- trigonal IrPd3Ta4(11-20) surface in #164: ML-RPBE Ead of H using RPBE -0.72 eV